{"compound": "Al7Ca12MnO32", "space_group": "P1, no. 1", "method": "ML-r2SCAN", "shear elastic modulus [GPa]": 47.0}
{"compound": "Am2NbSbO8", "space_group": "I-4m2", "method": "ML-r2SCAN", "shear elastic modulus [GPa]": 50}
{"compound": "BeInRbSb2", "space_group": "P3m1, no. 156", "method": "ML-r²SCAN+rVV10", "shear elastic modulus [GPa]": 19.1}
{"compound": "Ra6La4SnGeTe8", "space_group": "P-1", "method": "ML-r2SCAN", "shear elastic modulus [GPa]": 19.8}
{"compound": "EuGe2Li", "space_group": "Pnma, no. 62", "method": "ML-PBEsol", "shear elastic modulus [GPa]": 36.0}
{"compound": "Mn2PtZr6", "space_group": "Immm, no. 71", "method": "ML-r2SCAN", "shear elastic modulus [GPa]": 39.0}
{"compound": "Ag4In2Y3", "space_group": "C2/m, no. 12", "method": "ML-r2SCAN", "shear elastic modulus [GPa]": 31.1}
{"compound": "AsAuC2Sc4", "space_group": "P-6m2, no. 187", "method": "ML-PBEsol", "shear elastic modulus [GPa]": 55}
{"compound": "Fe7RuTl2Y", "space_group": "Cmmm, no. 65", "method": "ML-r2SCAN", "shear elastic modulus [GPa]": 39.6}
{"compound": "CrO6SrTe", "space_group": "P-31c, no. 163", "method": "ML-r2SCAN", "shear elastic modulus [GPa]": 47.6}
{"compound": "Sr2Sn2V4WMoO22", "space_group": "P1", "method": "ML-r2SCAN", "shear elastic modulus [GPa]": 34.2}
{"compound": "C2Mg3Ni9P", "space_group": "P-1, no. 2", "method": "ML-r2SCAN", "shear elastic modulus [GPa]": 58}
{"compound": "WPtRh2", "space_group": "Pmmn", "method": "ML-r2SCAN", "shear elastic modulus [GPa]": 123}
{"compound": "In32P31Sn", "space_group": "P-43m, no. 215", "method": "ML-r²SCAN+rVV10", "shear elastic modulus [GPa]": 28.9}
{"compound": "Sc32Zn24Pt7Au", "space_group": "P-31c", "method": "ML-r2SCAN", "shear elastic modulus [GPa]": 45.3}
{"compound": "HfMg2Pd8", "space_group": "Pmma, no. 51", "method": "ML-r2SCAN", "shear elastic modulus [GPa]": 55}